ML-r²SCAN gives the (100) surface of AgAlSi2P4 (I-42m) an ionization energy of 5.29 eV. ML-r²SCAN predicts that a neutral missing S atom (V_S) in Ba2WS5 (Pnma) (S-rich) has a formation energy of 1.63 eV. ML-r2SCAN+rVV10 gives zirconium hafnium aluminum strontium oxynitride glass (Hf/(Zr+Hf+Al+Sr) = 0.27, Al/(Zr+Hf+Al+Sr) = 0.18, Sr/(Zr+Hf+Al+Sr) = 0.05, N/(N+O) = 0.17) (remark: a learned potential made the glass) a density of 6.31 g/cm³. ML-HSE06 gives RaCa2Sm2O7 (I4/mmm) (remark: 4f levels left out) an estimated band gap of 3.28 eV.